Surrogate-model predictions

{"compound": "α-Al2O3", "system": "F_O substitutional defect with an interstitial Li atom as its nearest neighbour", "method": "surrogate HSE06", "binding energy (positive if they attract) (F_O(+1) + Li_i(+1) → F_O–Li_i(+2)) [eV]": -0.42}